La₂YAu₃ (space group P6₃/m, no. 176) was studied in ML-r2SCAN, where its elastic constant C11 equals 86 GPa.
WTe (space group Pmma, no. 51) was studied in ML-r2SCAN, where its interband imaginary permittivity ε″ at 1 eV equals 6.6.
Within ML-r²SCAN+rVV10, PtSe₂ (0001) (P3̄m1) on top of Li₂Te (111) (Fm3̄m) is found to have a minimum distance across the interface d_min of 2.76 angstrom.
RbInCrCl6 (space group C2) was studied in ML-r²SCAN+U, where its maximum phonon frequency equals 317 cm^-1.
Within ML-r²SCAN+rVV10, C₁₄H₁₄N₂O₄S (space group P1̄, no. 2) is found to have a crystal binding energy relative to isolated atoms of 4.95 eV/atom.
Within ML-r2SCAN, Rb₂AuH₃ (space group Immm, no. 71) is found to have a Young's modulus (Y) of 18.0 GPa.
ScMgZn₂ (space group R3m, no. 160) was studied in ML-r²SCAN+rVV10, where its interband imaginary permittivity ε″ at 2 eV equals 16.6.
V2MoTa (space group R-3m) was studied in ML-r2SCAN, where its Young's modulus (Y) equals 167 GPa.
Pr3Er5Te2O10 (space group P-3m1) (at 300 K) was studied in ML-r2SCAN, where its lattice thermal diffusivity equals 2.66 mm²/s.
Within ML-r2SCAN, Rb₂ZnFeH₆ (space group P3̄m1, no. 164) is found to have an average volume per atom of 15.0 Å^3/atom.
Within ML-r²SCAN+rVV10 shifted to the HSE06 gap, CaMnGe₂Se₄ (space group Cmcm, no. 63) is found to have a n(589 nm) of 4.30.
Sr4Zr5Si4O22 (space group C2/m) (at 300 K) was studied in ML-r2SCAN, where its percent of heat-carrying phonon scattering due to four-phonon processes equals 10.4.